Crystal & Space group & System & Theory & Remark & Result \\
\hline
ZnGaSnAs3 & P-4m2 & - & ML-r2SCAN+rVV10 & - & hole effective mass mp* 0.3 m_e \\
C6H6BBrO2 & P-1 & (001) surface & ML-DFT-r2SCAN & - & ionization potential (IP) 5.9 eV \\
GaAs (gallium arsenide) & F-43m, no. 216 & bismuth at the arsenic position, in the growth regime where the defect forms most readily & ML-r2SCAN with HSE06 band edges & further charges may be stable & formation energy ΔEf with the Fermi level at the center of the bandgap 0.8 eV \\
non-crystalline Nb27Ga8Se65 (at.%) & - & - & an ML model of a learned potential & - & specific mass 4.5 g cm⁻³ \\